Rough figures, taken from calculations and perturbed at random

We ran approximate r2SCAN on oxygen-vacancy-assisted migration of oxygen-site nitrogen in monoclinic HfO$_2$ (1- charge state) and found that its E$_{mig}$ along [0 1 0] is 3.24 eV.

When H$_{\mathrm{i}}$-C$_{\mathrm{Ga}}$ in wurtzite GaN is calculated with approximate HSE06, the pair binding energy for C$_{\mathrm{Ga}}^{+}$ + H$_{\mathrm{i}}^{+}$ -> (C$_{\mathrm{Ga}}$-H$_{\mathrm{i}}$)$^{2+}$ (positive means attraction) is 1.54 eV.

We ran approximate HSE06 on V$_{\mathrm{La}}$-Hf$_{\mathrm{La}}$ in A-type La$_2$O$_3$ (remark: a level of Hf_La(0) may be missing; the host may rearrange around v_La(0)) and found that its pair binding energy for neutral pair from neutral constituents (positive means attraction) is 5.25 eV.

We ran approximate HSE06 on N on O's site next to N on O's site in rhombohedral LaAlO3 (space group R-3c) and found that its pair binding energy for N$_{\mathrm{O}}^{-}$ + N$_{\mathrm{O}}^{-}$ -> (N$_{\mathrm{O}}$-N$_{\mathrm{O}}$)$^{2-}$ (positive means attraction) is -0.5 eV.

We ran approximate HSE06 on V$_{\mathrm{O}}$-Al$_{\mathrm{Sn}}$ in tetragonal rutile O$_2$Sn (remark: at or just beyond a band edge in HSE06) and found that its donor level (+/0) above E$_v$ is 3.08 eV.

When Pt$_{\mathrm{Si}}$-Ga$_{\mathrm{Si}}$ in Si-I is calculated with approximate HSE06, the donor level (+/0) above E$_v$ is 0.38 eV.

We ran approximate HSE06 on Sn$_{\mathrm{Ge}}$-Sb$_{\mathrm{Ge}}$ in diamond-cubic Ge (space group Fd$\bar{3}$m) and found that its pair binding energy for Sb$_{\mathrm{Ge}}^{+}$ + Sn$_{\mathrm{Ge}}^{0}$ -> (Sb$_{\mathrm{Ge}}$-Sn$_{\mathrm{Ge}}$)$^{+}$ (positive means attraction) is 0.06 eV.

When a vacancy of Ga next to interstitial H in β-Ga2O3 (space group C2/m) is calculated with approximate HSE06 (remark: v_Ga–H_i(+2) can rearrange into a lower defect; the host may rearrange around v_Ga–H_i(+2); the host may rearrange around v_Ga–H_i(+1); v_Ga–H_i can rearrange into a lower defect), the double donor level (2+/+) above E$_v$ is 0.61 eV.

We ran approximate HSE06 on O$_{\mathrm{N}}$-C$_{\mathrm{B}}$ in h-BN (space group P6$_3$/mmc) and found that its pair binding energy for C$_{\mathrm{B}}^{-}$ + O$_{\mathrm{N}}^{-}$ -> (C$_{\mathrm{B}}$-O$_{\mathrm{N}}$)$^{2-}$ (positive means attraction) is 2.06 eV.

We ran approximate HSE06 on Sn on In's site next to Zn on Ga's site in InGaZnO4 (space group P2/m) (an ordered alloy) and found that its donor level (+/0) above E$_v$ is 0.47 eV.

We ran approximate HSE06 on N on O's site next to N on O's site in HfZrO4 (space group Pc) (an ordered alloy) and found that its transition level (+/2-) above E$_v$ is 2.63 eV.

When Cl on S's site next to W on Mo's site in 2H-MoS2 (space group P63/mmc) is calculated with approximate HSE06, the donor level (+/0) below E$_c$ is 0.42 eV.

We ran approximate r2SCAN on Pd$_{\mathrm{i}}$ diffusion in 3C-CSi (1+ charge state, unpaired electrons: 1) and found that its 3D migration barrier is 1.36 eV.

We ran approximate r2SCAN on Ru$_{\mathrm{i}}$ diffusion in rhombohedral LiO$_3$Ta (4+ charge state, unpaired electrons: 2) (remark: In r2SCAN the search met a form with two or more host atoms on other elements' sites, 1.9 eV under the path's top) and found that its 3D migration barrier is 3.67 eV.

We ran approximate r2SCAN on titanium-vacancy-assisted migration of titanium-site hafnium in rutile O$_2$Ti (4- charge state) and found that its E$_{mig}$ along [0 0 1] is 2.95 eV.

We ran approximate HSE06 on Zn$_{\mathrm{In}}$-Hf$_{\mathrm{In}}$ in bixbyite In$_2$O$_3$ (space group Ia$\bar{3}$) and found that its pair binding energy for Hf$_{\mathrm{In}}^{+}$ + Zn$_{\mathrm{In}}^{0}$ -> (Hf$_{\mathrm{In}}$-Zn$_{\mathrm{In}}$)$^{+}$ (positive means attraction) is 0.52 eV.